# Output of a DFT surrogate

a-Si29.1Sc5.1O65.8 | ML-r2SCAN+rVV10 (remark: a learned potential made the glass) | density (d): 2.4 g cm⁻³
Sr2GeO4 (space group Pnma) | ML-DFT-r2SCAN | κL (avg., isotopically pure, 300 K, r2SCAN-BTE): 5 W m-1 K-1
Sr2CaUP4 (space group P2/m), at 300 K | ML-r2SCAN+rVV10 | κ_lat without phonon-isotope scattering: 7 W m-1 K-1
LiBr2O4 (space group Pnnm) | ML-DFT-r2SCAN | formation energy: -0.3 eV/atom
RbCaSb (space group F-43m), (110) surface | ML-DFT-r2SCAN | VBM depth below vacuum: 3.4 eV
Hf2Pt2In (space group P42/mnm), (100) surface plane | ML-DFT-r2SCAN | vacuum work function: 4.4 eV
NaLaTe2 (space group R-3m), (10-11) surface plane | ML-DFT-r2SCAN | surface energy γ: 0.4 J m-2
In0.5Ga0.5P/AlAs0.8125Sb0.1875 on GaAs(110) | ML-HSE06 with spin–orbit coupling (remark: this method failed a lab check) | conduction band offset of AlAs0.8125Sb0.1875 with respect to In0.5Ga0.5P: -0.2 eV